Task: estimate the ML-HSE06 hybrid DFT result for Ca2Al2O5 [Pnma].
Answer: estimated band gap 5.20 eV

Task: estimate the ML-HSE06 hybrid DFT result for Cs₂Ni₂Se₂SO₁₂ [Cm, No. 8].
Answer: estimated band gap 5.08 eV